1. Ga(IO3)3 (P-42m): ML-r2SCAN shifted to the HSE06 gap birefringence Δn at long wavelengths 0.121